Approximate values from a learned model for possibly hypothetical materials (not calculations):

Ca1 O2 Zn1 (space group I$\bar{4}$2d, no. 122) by ML-r²SCAN => largest shear d 78 pC/N
umangite (Cu$_3$Se$_2$) by ML-r²SCAN => magnetisation 0.05 T
Cr1 F2 O2 (space group P2/c, no. 13) by ML-r2SCAN+U+rVV10 shifted to the HSE06 gap => birefringence at 589 nm 0.23
Au1 Ir1 Pd1 Ti1 (space group P4mm, no. 99) by ML-r²SCAN => interband ε2 (5 eV) 9
ordered Cd$_{0.75}$Zn$_{0.25}$Se (space group P$\bar{4}$3m, no. 215) by ML-DD-r2SCANH with spin-orbit coupling => excess of the least direct gap over the band gap by DD-r2SCANH 0.00 eV
Cd1 Cs1 F5 K2 (space group P4/mbm, no. 127) by ML-r²SCAN => strongest infrared line's intensity 384 km/mol
Hg4 Si1 Te6 (space group P2$_1$3, no. 198) by ML-r2SCAN+rVV10 => estimated gap slope with log volume -1.4 eV
Ca1 Fr1 H3 (space group Pm$\bar{3}$m, no. 221) by ML-r2SCAN shifted to the HSE06 gap => estimated onset above band gap 0.03 eV